amorphous Co30Te41Se29 / ML-r²SCAN (remark: a learned potential made the glass) / DC dielectric constant 21
non-crystalline Sn16.3Ga12.2In6.7Mg1.9O62.9 / ML-r²SCAN (remark: a learned potential made the glass) / DC dielectric constant 14
amorphous As46Ge32Se22 / ML-r²SCAN (remark: a learned potential made the glass) / DC dielectric constant 18
non-crystalline Ti34.7Sc4Si1.6O21.5N38.2 / ML-r²SCAN (remark: a learned potential made the glass) / DC dielectric constant 34
amorphous Sn56Ga29Zn10Al5 oxide / ML-r²SCAN (remark: a learned potential made the glass) / DC dielectric constant 14
amorphous Co57Zr43 oxide / ML-r²SCAN (remark: a learned potential made the glass) / DC dielectric constant 19
amorphous Ag80Fe14Sn6 oxide / ML-r²SCAN (remark: a learned potential made the glass) / DC dielectric constant 17
non-crystalline germanium-selenium-sulfur (7 at.% Ge, 36 at.% Se and 57 at.% S) / ML-r²SCAN (remark: a learned potential made the glass) / DC dielectric constant 5.8
non-crystalline In/Zn/Al-doped Ga2O3 (13 cation % In, 3 cation % Zn and 3 cation % Al) / ML-r²SCAN (remark: a learned potential made the glass) / DC dielectric constant 12
amorphous Ta66Y22Sc12 oxide / ML-r²SCAN (remark: a learned potential made the glass) / DC dielectric constant 19
amorphous Al86Zr14 oxide / ML-r²SCAN (remark: a learned potential made the glass) / DC dielectric constant 11
amorphous Hf62Zr30Ti8 oxide / ML-r²SCAN (remark: a learned potential made the glass) / DC dielectric constant 21